Estimated by a model fitted to DFT

- R-3m PdCoO2(0001) on I4/mmm Bi2O2Se(101): ML-predicted r2SCAN+rVV10 (remark: this method failed a lab check: work of separation) work of interfacial separation 2.25 J/m^2
- rhombohedral Bi(0001)/bcc Mo(110) junction: ML-predicted r2SCAN+rVV10 work of interfacial separation 1.52 J/m^2
- tetragonal La2O2Te(101)/rhombohedral CaCO3(10-14) junction: ML-predicted r2SCAN+rVV10 work of interfacial separation 0.73 J/m^2
- Hf(0001) on TiSi(001) (FeB structure): ML-predicted r2SCAN+rVV10 (remark: this method has passed no lab check, and failed one on pairs that react) work of separation (WoS) 3.4 J/m^2
- hexagonal NbSe2(0001)/rhombohedral Cs2O(10-14) junction: ML-predicted r2SCAN+rVV10 (remark: this method failed a lab check: work of separation) work of interfacial separation 0.64 J/m^2
- fluorite-type DyH2(110)/hexagonal ZnO(11-20) junction: ML-predicted r2SCAN+rVV10 (remark: this method failed a lab check: work of separation) work of interfacial separation 1.9 J/m^2
- Hf(0001)/BaSO4(100) (baryte type): ML-predicted r2SCAN+rVV10 (remark: this method failed a lab check: a work of adhesion's change between two substrates) work of separation (WoS) 1.15 J/m^2
- K(110)/SiC(110) (zinc blende structure): ML-predicted r2SCAN+rVV10 (remark: this method failed its lab check) work of separation (WoS) 1.03 J/m^2
- orthorhombic Ru4Si3(001)/trigonal AgScSe2(10-10) junction: ML-predicted r2SCAN+rVV10 (remark: this method failed a lab check: work of separation) work of interfacial separation 1.52 J/m^2
- rhombohedral NiS(11-20)/hexagonal La10Si8O3(10-10) junction: ML-predicted r2SCAN+rVV10 work of interfacial separation 2.04 J/m^2
- hexagonal ScB2(10-11)/SiO2(001) [I-42d] junction: ML-predicted r2SCAN+rVV10 (remark: this method failed a lab check: work of separation) work of interfacial separation 2.32 J/m^2
- Sn(100)/B-terminated TaB2(0001) (aluminium diboride type): ML-predicted r2SCAN+rVV10 (remark: this method has passed no lab check, and failed one on pairs that react) work of separation (WoS) 1.45 J/m^2
- fcc Pd(100)/delafossite PtCoO2(0001) junction: ML-predicted r2SCAN+rVV10 work of interfacial separation 4.8 J/m^2
- Pm-3m YAg(110) on P6/mmm NbB2(10-11): ML-predicted r2SCAN+rVV10 work of interfacial separation 2.76 J/m^2
- hcp Er(0001)/α-W(110) junction: ML-predicted r2SCAN+rVV10 work of interfacial separation 3.72 J/m^2
- I41/amd Mo2N(101) on R-3c CaCO3(10-11): ML-predicted r2SCAN+rVV10 (remark: this method failed a lab check: work of separation) work of interfacial separation 1.01 J/m^2
- hexagonal Ru(0001)/cubic VH2(111) junction: ML-predicted r2SCAN+rVV10 work of interfacial separation 3.65 J/m^2
- cubic BaNbO3(100)/tetragonal MoSi2(001) junction: ML-predicted r2SCAN+rVV10 work of interfacial separation 1.86 J/m^2
- hexagonal NbSi2(0001)/cubic SrMg(110) junction: ML-predicted r2SCAN+rVV10 work of interfacial separation 1.97 J/m^2
- NiAl(110)/Re-terminated ReB2(0001) (rhenium diboride type): ML-predicted r2SCAN+rVV10 (remark: this method has passed no lab check, and failed one on pairs that react) work of separation (WoS) 4.49 J/m^2
- hexagonal ZnO(0001)A/6H SiC(0001)A junction: ML-predicted r2SCAN+rVV10 work of interfacial separation 5.7 J/m^2
- PbFCl-type NdOCl(001)/rhombohedral Al2O3(0001) junction: ML-predicted r2SCAN+rVV10 work of interfacial separation 0.56 J/m^2
- fcc Pb(111)/cubic Sr3SnO(100) junction: ML-predicted r2SCAN+rVV10 work of interfacial separation 1.16 J/m^2
- MAX-phase V2GaC(0001)/cubic TiRu(100) junction: ML-predicted r2SCAN+rVV10 work of interfacial separation 5.12 J/m^2
- Pm-3m CoAl(110) on I4/mcm Ir3Si(110): ML-predicted r2SCAN+rVV10 work of interfacial separation 4.92 J/m^2
- tetragonal TiAl(101)/face-centered cubic Ag(100) junction: ML-predicted r2SCAN+rVV10 work of interfacial separation 2.63 J/m^2
- F-43m NiMnSb(110) on P-3m1 PtSe2(0001): ML-predicted r2SCAN+rVV10 work of interfacial separation 0.91 J/m^2
- γ′-Cu3Al(021)/tetragonal CuMnAs(001) junction: ML-predicted r2SCAN+rVV10 work of interfacial separation 3.12 J/m^2
- R-3m NaHoS2(10-11) on Cmcm CaPtO3(110): ML-predicted r2SCAN+rVV10 work of interfacial separation 1.75 J/m^2
- hexagonal Cd(0001)/orthorhombic NiSi(001) junction: ML-predicted r2SCAN+rVV10 work of interfacial separation 1.55 J/m^2
- P63/mcm Zr5Ge3(10-10) on Pn-3m Ag2O(110): ML-predicted r2SCAN+rVV10 (remark: this method failed a lab check: work of separation) work of interfacial separation 5.91 J/m^2
- cubic Nb3Al2C(110)/cubic PdCu3(110) junction: ML-predicted r2SCAN+rVV10 work of interfacial separation 4.05 J/m^2